ML-r2SCAN gives tetragonal V2MnGa in I4/mmm a d ln μ/d ln V of the magnetic moment μ of 1.8.
ML-r2SCAN+U predicts that trigonal SrAlGaMoO6 in P-3m1 has a d ln μ/d ln V of the magnetic moment μ of 0.2.
ML-r2SCAN+U gives orthorhombic MnMoCoO4 in Imm2 a d ln μ/d ln V of the magnetic moment μ of 0.2.
ML-r2SCAN predicts that cubic Cr4Pd6S19 in I23 has a d ln μ/d ln V of the magnetic moment μ of 0.4.
ML-r2SCAN predicts that tetragonal NiRh4Al3 in I4/mmm has a d ln μ/d ln V of the magnetic moment μ of 0.8.
ML-r2SCAN+rVV10 predicts that CrTaS4 in P2/m has a d ln μ/d ln V of the magnetic moment μ of 0.2.
ML-r2SCAN gives monoclinic Cu4NiGe2S7 in C2 a d ln μ/d ln V of the magnetic moment μ of 0.5.
ML-r2SCAN predicts that orthorhombic Mn7Al7Co3Ni7B16 in Amm2 has a d ln μ/d ln V of the magnetic moment μ of 2.2.
ML-r2SCAN predicts that monoclinic Y5Ir in C2/m has a d ln μ/d ln V of the magnetic moment μ of 0.8.
ML-r2SCAN gives orthorhombic Mg2Mn5La4 in Fmmm a d ln μ/d ln V of the magnetic moment μ of 0.5.
ML-r2SCAN predicts that hexagonal ThNi2Ir3 in P6/mmm has a d ln μ/d ln V of the magnetic moment μ of 8.2.
ML-r2SCAN+U predicts that rhombohedral CoHf(BO3)2 in R-3 has a d ln μ/d ln V of the magnetic moment μ of 0.0.
ML-r2SCAN predicts that monoclinic Fe5Mo2 in C2/c has a d ln μ/d ln V of the magnetic moment μ of 1.2.
ML-r2SCAN gives monoclinic CuSbAuO5 in C2/c a d ln μ/d ln V of the magnetic moment μ of 0.0.
ML-r2SCAN predicts that tetragonal Hf2MnNi in P4/mmm has a d ln μ/d ln V of the magnetic moment μ of 6.2.
ML-r2SCAN+U+rVV10 predicts that triclinic C8H18Cl2O12Mo2Hf2 in P-1 has a d ln μ/d ln V of the magnetic moment μ of 0.0.
ML-r2SCAN predicts that monoclinic Sr8IrAu2 in P21 has a d ln μ/d ln V of the magnetic moment μ of -0.2.
ML-r2SCAN+U predicts that Cr5O9 in C2/c has a d ln μ/d ln V of the magnetic moment μ of 0.6.
ML-r2SCAN gives rhombohedral CdRu(BO3)2 in R-3 a d ln μ/d ln V of the magnetic moment μ of 0.1.
ML-r2SCAN predicts that rhombohedral SrCaMg2Ni8 in R3m has a d ln μ/d ln V of the magnetic moment μ of 2.0.
ML-r2SCAN predicts that cubic NiPtZnSn in F-43m has a d ln μ/d ln V of the magnetic moment μ of 4.6.
ML-r2SCAN predicts that cubic DyFe21B10Rh2 in Fm-3m (remark: 4f moments left out) has a d ln μ/d ln V of the magnetic moment μ of 1.0.
ML-r2SCAN gives Ca3LaZn2Co4 in Pm-3m a d ln μ/d ln V of the magnetic moment μ of 1.0.
ML-r2SCAN predicts that orthorhombic Sr2ZrMnO6 in C2221 has a d ln μ/d ln V of the magnetic moment μ of 0.4.